ML-r2SCAN+rVV10 predicts that glassy Ti0.49Bi0.46Ba0.05O1.72 (remark: a learned potential made the glass) has a per-atom formation energy of -2.49 eV atom⁻¹.